Surrogate-model predictions

P4/nmm AgLaOS(102) on F-43m InP(100) by ML-estimated r2SCAN+rVV10 => ideal work of separation (W_sep) 1.2 J m⁻²
film of cubic YSe(100) on tetragonal BaTiO3(100) by ML-estimated r2SCAN+rVV10 (remark: this method failed a lab check: work of separation) => ideal work of separation (W_sep) 2.6 J m⁻²
P63/m Nb3S4(10-10) on P6/mmm AlB2(10-11) by ML-estimated r2SCAN+rVV10 => ideal work of separation (W_sep) 1.7 J m⁻²
film of face-centered cubic Au(100) on trigonal Ti2O(10-10) by ML-estimated r2SCAN+rVV10 => ideal work of separation (W_sep) 4.3 J m⁻²
film of tetragonal BaO2(001) on orthorhombic Li2PdO2(001) by ML-estimated r2SCAN+rVV10 => ideal work of separation (W_sep) 0.9 J m⁻²
film of cubic PtAl(110) on cubic ScPt3(111) by ML-estimated r2SCAN+rVV10 => ideal work of separation (W_sep) 3.3 J m⁻²
film of tetragonal Mo3B2(110) on SnSe(100) (Pnma) by ML-estimated r2SCAN+rVV10 (remark: this method failed a lab check: work of separation) => ideal work of separation (W_sep) 2.2 J m⁻²
film of hexagonal Hf5Ge3(10-10) on tetragonal ZnGeAs2(110) by ML-estimated r2SCAN+rVV10 (remark: this method failed a lab check: work of separation) => ideal work of separation (W_sep) 2.6 J m⁻²
Fm-3m Co2FeAl(111) on Pnma NiGe(011) by ML-estimated r2SCAN+rVV10 => ideal work of separation (W_sep) 3.4 J m⁻²
film of cubic LaCd(111) on L12 ThRh3(111) by ML-estimated r2SCAN+rVV10 => ideal work of separation (W_sep) 3.3 J m⁻²
film of orthorhombic CuTe(001) on C49 ZrSi2(021) by ML-estimated r2SCAN+rVV10 => ideal work of separation (W_sep) 0.4 J m⁻²
film of half-Heusler YNiSb(110) on cubic ZnTe(110) by ML-estimated r2SCAN+rVV10 => ideal work of separation (W_sep) 1.6 J m⁻²
film of fcc Cu(111) on cubic HfB12(100) by ML-estimated r2SCAN+rVV10 => ideal work of separation (W_sep) 3.3 J m⁻²
film of cubic LaNi2(110) on tetragonal Cu2ZnGeS4(110) by ML-estimated r2SCAN+rVV10 (remark: this method failed a lab check: work of separation) => ideal work of separation (W_sep) 2.5 J m⁻²
P63/mmc Be(0001) on Cmcm CaAg(001) by ML-estimated r2SCAN+rVV10 => ideal work of separation (W_sep) 2.2 J m⁻²
Cmcm HfSi2(001) on P-31m Ta2N(11-2-1) by ML-estimated r2SCAN+rVV10 => ideal work of separation (W_sep) 4.1 J m⁻²
film of tetragonal ZrSiSe(001) on monoclinic V2Se9(110) by ML-estimated r2SCAN+rVV10 (remark: this method failed a lab check: work of separation) => ideal work of separation (W_sep) 0.2 J m⁻²
film of δ-TaNi3(010) on rhombohedral HgIn(11-20) by ML-estimated r2SCAN+rVV10 => ideal work of separation (W_sep) 3.2 J m⁻²
film of hexagonal LiPd(0001) on monoclinic CuAl(10-1) by ML-estimated r2SCAN+rVV10 => ideal work of separation (W_sep) 3.2 J m⁻²
film of Ca(001) on TiB(210) by ML-estimated r2SCAN+rVV10 (remark: this method has passed no lab check, and failed one on pairs that react) => separation work 2 J m⁻²
Fd-3m ZrMo2(111) on Pm-3m ZrIr3(111) by ML-estimated r2SCAN+rVV10 => ideal work of separation (W_sep) 5.7 J m⁻²
Pm-3n Nb3Au(111) on P21/m V2O5(001) by ML-estimated r2SCAN+rVV10 (remark: this method failed a lab check: work of separation) => ideal work of separation (W_sep) 4 J m⁻²
film of tetragonal ScVO4(100) on tetragonal SrO2(001) by ML-estimated r2SCAN+rVV10 => ideal work of separation (W_sep) 0.4 J m⁻²
film of NaCl-type PaAs(100) on hexagonal YSi2(11-20) by ML-estimated r2SCAN+rVV10 => ideal work of separation (W_sep) 1.5 J m⁻²